ML estimates for known or invented materials (not first-principles results)

ML-r2SCAN gives Sr$_2$SeI$_2$ in Ibam an incompressibility of 24.2 GPa. ML-HSE06 with spin–orbit coupling gives the interface of GaAs with In$_{0.125}$Al$_{0.625}$Ga$_{0.25}$As$_{0.625}$Sb$_{0.375}$, strained to InP (001) (remark: this method failed a lab check) a conduction band step from GaAs to In$_{0.125}$Al$_{0.625}$Ga$_{0.25}$As$_{0.625}$Sb$_{0.375}$ of 0.70 eV.